Output of a DFT surrogate for real and hypothetical materials (not calculations):

| Formula | Method | Remark | Result |
|---|---|---|---|
| Al0.5625Ga0.4375As0.625Sb0.375/In0.625Al0.375As0.6875Sb0.3125, pseudomorphic on GaSb(001) | ML-HSE06 + spin-orbit coupling | this method failed a lab check | valence band offset ΔEv (positive if lower in In0.625Al0.375As0.6875Sb0.3125) 0.12 eV |
| In0.125Al0.6875Ga0.1875N/In0.1875Al0.5Ga0.3125N, pseudomorphic on AlN(10−10) | ML-HSE06 + spin-orbit coupling | this method failed a lab check | valence band offset ΔEv (positive if lower in In0.1875Al0.5Ga0.3125N) -0.27 eV |
| AlSb/In0.125Al0.1875Ga0.6875As0.125Sb0.875, pseudomorphic on AlSb(001) | ML-HSE06 + spin-orbit coupling | this method failed a lab check | valence band offset ΔEv (positive if lower in In0.125Al0.1875Ga0.6875As0.125Sb0.875) -0.37 eV |
| InPSb (Sb content 25%)/InGaSb (In content 25%), pseudomorphic on In0.875Al0.125As(001) | ML-HSE06 + spin-orbit coupling | this method failed a lab check | valence band offset ΔEv (positive if lower in In0.25Ga0.75Sb) -0.71 eV |
| GaP/GaAs0.25P0.5Sb0.25, pseudomorphic on GaAs(001) | ML-HSE06 + spin-orbit coupling | this method failed a lab check | valence band offset ΔEv (positive if lower in GaAs0.25P0.5Sb0.25) -0.41 eV |
| ZnMgSe (Zn content 93.75%)/InGaP (In content 50%), pseudomorphic on AlAs0.625P0.375(001) | ML-HSE06 + spin-orbit coupling | this method failed a lab check | valence band offset ΔEv (positive if lower in In0.5Ga0.5P) -0.45 eV |
| InGaAs (In content 68.75%)/InAlAs (In content 93.75%), pseudomorphic on InAs(110) | ML-HSE06 + spin-orbit coupling | this method failed a lab check | valence band offset ΔEv (positive if lower in In0.9375Al0.0625As) 0.10 eV |
| In0.4375Al0.125Ga0.4375As/In0.375Ga0.625As0.8125Sb0.1875, pseudomorphic on In0.125Al0.875As(001) | ML-HSE06 + spin-orbit coupling | this method failed a lab check | valence band offset ΔEv (positive if lower in In0.375Ga0.625As0.8125Sb0.1875) -0.35 eV |
| In0.5625Ga0.4375P/AlSb on InP(001) | ML-HSE06 + spin-orbit coupling | this method failed a lab check | valence band offset ΔEv (positive if lower in AlSb) -0.72 eV |
| Al0.9375Ga0.0625As0.625Sb0.375/GaAsSb (Sb content 81.25%), pseudomorphic on In0.0625Al0.9375Sb(001) | ML-HSE06 + spin-orbit coupling | this method failed a lab check | valence band offset ΔEv (positive if lower in GaAs0.1875Sb0.8125) -0.51 eV |
| MgSTe (Te content 25%)/InP, pseudomorphic on GaAs(001) | ML-HSE06 + spin-orbit coupling | this method failed a lab check | valence band offset ΔEv (positive if lower in InP) -0.74 eV |
| AlSb/In0.625Ga0.375As0.5Sb0.5, pseudomorphic on InSb(001) | ML-HSE06 + spin-orbit coupling | this method failed a lab check | valence band offset ΔEv (positive if lower in In0.625Ga0.375As0.5Sb0.5) -0.26 eV |
| In0.375Ga0.625As0.0625Sb0.9375/AlSb, pseudomorphic on AlSb(001) | ML-HSE06 + spin-orbit coupling | this method failed a lab check | valence band offset ΔEv (positive if lower in AlSb) 0.51 eV |
| InP/AlAs0.25Sb0.75 on GaAs0.5P0.5(001) | ML-HSE06 + spin-orbit coupling | this method failed a lab check | valence band offset ΔEv (positive if lower in AlAs0.25Sb0.75) -0.85 eV |
| Ge0.875Sn0.125/Si0.34375Ge0.5625Sn0.09375 on InP(001) | ML-HSE06 + spin-orbit coupling | this method failed a lab check | valence band offset ΔEv (positive if lower in Si0.34375Ge0.5625Sn0.09375) 0.17 eV |
| AlAs0.375P0.625/Al0.625Ga0.375As0.25Sb0.75 on GaAs(001) | ML-HSE06 + spin-orbit coupling | this method failed a lab check | valence band offset ΔEv (positive if lower in Al0.625Ga0.375As0.25Sb0.75) -1.44 eV |
| MgS/In0.0625Al0.5625Ga0.375As0.75P0.25 on GaAs0.0625P0.9375(001) | ML-HSE06 + spin-orbit coupling | this method failed a lab check | valence band offset ΔEv (positive if lower in In0.0625Al0.5625Ga0.375As0.75P0.25) -2.29 eV |
| In0.5Al0.0625Ga0.4375As/AlAs, pseudomorphic on GaAs(001) | ML-HSE06 + spin-orbit coupling | this method failed a lab check | valence band offset ΔEv (positive if lower in AlAs) 0.71 eV |
| AlAsSb (Sb content 81.25%)/InAsP (P content 31.25%), pseudomorphic on InAs0.8125Sb0.1875(001) | ML-HSE06 + spin-orbit coupling | this method failed a lab check | valence band offset ΔEv (positive if lower in InAs0.6875P0.3125) 0.15 eV |
| CdSTe (Te content 43.75%)/InAlAs (In content 56.25%), pseudomorphic on InP(001) | ML-HSE06 + spin-orbit coupling | this method failed a lab check | valence band offset ΔEv (positive if lower in In0.5625Al0.4375As) -0.14 eV |
| InAsP (P content 18.75%)/ZnCdTe (Zn content 81.25%), pseudomorphic on GaSb(001) | ML-HSE06 + spin-orbit coupling | this method failed a lab check | valence band offset ΔEv (positive if lower in Zn0.8125Cd0.1875Te) 0.02 eV |
| Ge/In0.125Al0.875As0.75P0.25 on GaP(001) | ML-HSE06 + spin-orbit coupling | this method failed a lab check | valence band offset ΔEv (positive if lower in In0.125Al0.875As0.75P0.25) 1.25 eV |
| Hg0.3125Cd0.3125Mg0.375Se/AlAs0.125P0.1875Sb0.6875, pseudomorphic on InAs0.875P0.125(001) | ML-HSE06 + spin-orbit coupling | this method failed a lab check | valence band offset ΔEv (positive if lower in AlAs0.125P0.1875Sb0.6875) -1.03 eV |
| Si0.625Ge0.25Sn0.125/Zn0.5Cd0.5S on Al0.8125Ga0.1875Sb(001) | ML-HSE06 + spin-orbit coupling | this method failed a lab check | valence band offset ΔEv (positive if lower in Zn0.5Cd0.5S) 1.40 eV |